# Predictions of a model fitted to DFT for possibly hypothetical materials (not simulated directly)

Formula	Method	Remark	Density [g/cm³]
a-CaMgOx (Ca:Mg = 61:39)	ML-r2SCAN+rVV10	a learned potential made the glass	2.92